ML estimates for known or invented materials (not simulated directly)

BaLa2SrO5 (Immm) by ML-DFT-r2SCAN → isochoric specific heat at 298 K 0.34 J/(g K)
AsAuK2S4 (P2_1/m, No. 11) by ML-r2SCAN+rVV10 → isochoric specific heat at 298 K 0.38 J/(g K)
PdSb2 (palladium diantimonide) (C2/m, No. 12) by ML-DFT-r2SCAN → isochoric specific heat at 298 K 0.21 J/(g K)
Rh2Sb2Sr (I4/mmm, No. 139) by ML-DFT-r2SCAN → isochoric specific heat at 298 K 0.22 J/(g K)